Values estimated by a neural network for real and hypothetical materials (not calculations)

* amorphous Zr0.9Mg0.1O1.9: ML-r2SCAN+rVV10 (remark: a learned potential made the glass) Young's modulus 140 GPa